Estimated by a model fitted to DFT

With surrogate r2SCAN+rVV10, we obtain for a NiSi (111) [Pnma]/Li2O (111) [Fm-3m] junction (remark: this method failed a lab check: work of separation) an ideal work of separation of 1.31 J/m2.

With surrogate r2SCAN+rVV10, we obtain for Fd-3m YPt2(111) on Fm-3m KBr(110) (remark: this method failed a lab check: work of separation) an ideal work of separation of 0.64 J/m2.

With surrogate r2SCAN+rVV10, we obtain for C2/m Ga2O3(100) on F-43m TiCoSb(110) an ideal work of separation of 1.19 J/m2.

Calculations on a RhSi (110) [P213]/InSb (110) [F-43m] junction with surrogate r2SCAN+rVV10 (remark: this method failed a lab check: work of separation) yield an ideal work of separation of 1.32 J/m2.

Calculations on a TmTl (111) [Pm-3m]/PrN (100) [Fm-3m] junction with surrogate r2SCAN+rVV10 (remark: this method failed a lab check: work of separation) yield an ideal work of separation of 1.38 J/m2.

Calculations on a Nb5Te4 (100) [I4/m]/GdAlO3 (001) [Pnma] junction with surrogate r2SCAN+rVV10 (remark: this method failed a lab check: work of separation) yield an ideal work of separation of 0.62 J/m2.

Calculations on a Ni2Ge (100) [Pnma]/Ni2Si (001) [Pnma] junction with surrogate r2SCAN+rVV10 yield an ideal work of separation of 3.63 J/m2.

With surrogate r2SCAN+rVV10, we obtain for a BaZnO2 (10-10) [P3121]/La2O3 (01-11) [P-3m1] junction an ideal work of separation of 1.22 J/m2.

With surrogate r2SCAN+rVV10, we obtain for a NdCd (110) [Pm-3m]/MoO2 (100) [P42/mnm] junction an ideal work of separation of 2.37 J/m2.

With surrogate r2SCAN+rVV10, we obtain for the CuPd (110)/SiC (110) (zinc blende type) interface (remark: this method failed its lab check) an ideal work of separation of 3.25 J/m2.

Calculations on a KLuS2 (10-14) [R-3m]/PbF2 (110) [Fm-3m] junction with surrogate r2SCAN+rVV10 yield an ideal work of separation of 0.79 J/m2.

Calculations on Ag(111) on Si-ended RuSi(111) (caesium chloride structure) with surrogate r2SCAN+rVV10 (remark: this method has passed no lab check, and failed one on pairs that react) yield an ideal work of separation of 2.3 J/m2.

Calculations on the Tl (0001)/fluorite-structured CaF2 (111) interface with surrogate r2SCAN+rVV10 (remark: this method failed a lab check: a work of adhesion's change between two substrates) yield an ideal work of separation of 0.34 J/m2.

Calculations on a VB (010) [Cmcm]/Ru5Si3 (010) [Pbam] junction with surrogate r2SCAN+rVV10 yield an ideal work of separation of 5 J/m2.

Calculations on a FePd (001) [P4/mmm]/FeNi3 (111) [Pm-3m] junction with surrogate r2SCAN+rVV10 yield an ideal work of separation of 4.88 J/m2.

With surrogate r2SCAN+rVV10, we obtain for a TiB (001) [Pnma]/PtS (101) [P42/mmc] junction (remark: this method failed a lab check: work of separation) an ideal work of separation of 3.26 J/m2.